Approximate values from a learned model for possibly hypothetical materials.

At the ML-r2SCAN and r2SCAN+rVV10 level, Mg₅TeSe₄ (#156) shows a static dielectric constant of 6.9.
At the ML-r2SCAN+rVV10 with HSE06 band edges level, a LiPd(10-11) [P-6m2]/zirconia(001) [P4₂/nmc] Schottky contact (remark: this method failed a lab check) shows a Schottky barrier to the conduction band of 1.08 eV.
At the ML-DFT-r2SCAN level, PdCu3 on BP(110) shows an interface energy of 1.57 J/m2.
According to ML-r2SCAN+rVV10, InHgAgTe₃ (#59) has a shear modulus G of 11.6 GPa.
At the ML-DFT-HSE06 level, C₁₁H₁₈N₂Sn (#2) shows an estimated E_gap of 3.80 eV.
At the ML-DFT-r2SCAN level, Ca12Tb2YB9O30 (P2) shows a bulk modulus of 105 GPa.
According to ML-DFT-PBEsol, Mo₃Nb₄Ti (#123) has an electron-phonon resistivity at 300 K of 16.2 uOhm cm.
According to ML-r2SCAN+rVV10 with HSE06 band edges, Mo(110) on LaPO4(001) (monazite structure) has a Schottky barrier to the conduction band of 2.83 eV.
According to ML-HSE06 with spin–orbit coupling, In0.8125Ga0.1875As/In0.25Al0.75As0.8125Sb0.1875 on AlAs0.875Sb0.125(001) (remark: this method failed a lab check) has a ΔEv (first layer relative to the second layer) of 0.23 eV.
At the ML-r2SCAN with HSE06's shift level, amorphous Ag₅₁Si₁₇Te₃₂ (remark: a learned potential made the glass; this method failed a lab check) shows an estimated optical band gap Eg from the Tauc plot of 1.00 eV.
According to ML-DFT-r2SCAN, V₈Nb₃Sc (#1) has an estimated E_gap of 0.00 eV.
At the ML-DFT-r2SCAN level, Tb5AsTe5 (C2/m) shows an electron-phonon resistivity at 300 K of 34.9 uOhm cm.
According to ML-r2SCAN+U, YSeF(010) surface (#63) (from the bulk band edges) has an E_vac − E_VBM of 5.90 eV.
At the ML-DFT-r2SCAN level, Y₄SeS₃ (#221) shows a heat of formation of -2.20 eV/atom.
At the ML model of the study of adsorption in HSE06+D4 (starting from r2SCAN's structures) level, GaGd₃O₆(110) surface (#206) shows a ΔE_ads of F (HSE06-D4) of 0.16 eV.
According to ML-r2SCAN+rVV10, an aluminum(111) [Fm-3m]/nickel chloride (0001) [R-3m] junction (remark: this method failed a lab check) has an ideal work of separation (W_sep) of 0.31 J/m2.
At the ML-DFT-r2SCAN level, RuSc₇Hf₈O₂₈(0001) surface (#148) shows a surface energy per unit area of 1.27 J/m2.
According to ML-r2SCAN with hybrid band edges, a-Al₀.₈Si₀.₂O₀.₃₆N₀.₈₃ on top of gallium nitride (remark: a learned potential made the glass; this method failed a lab check) has an electron injection barrier of 1.72 eV.
At the ML-DFT-r2SCAN level, Ca8Sc8SeO22 (Pnnm) shows an estimated E_gap of 3.20 eV.
According to ML-DFT-r2SCAN, amorphous (ZrO₂)₀.₉₂(SiO₂)₀.₀₈ (remark: a learned potential made the glass) has a low-frequency dielectric constant of 22.2.
According to ML-DFT-r2SCAN, GaTi₄C₃ (#194) has a shear modulus G of 150 GPa.
According to ML-r2SCAN+rVV10 with HSE06 band edges, a Zr₅Te₆(11-20) [P-3m1]/barium telluride (100) [Fm-3m] Schottky contact (remark: this method failed a lab check) has a Schottky barrier to the conduction band of 0.41 eV.
At the ML-DFT-r2SCAN level, Ag3AlGeO5 (Pna21) shows an estimated E_gap of 0.66 eV.
According to ML-r2SCAN+U and HSE06, V₂CoK₂Te₇ (#113) has a static dielectric constant of 12.0.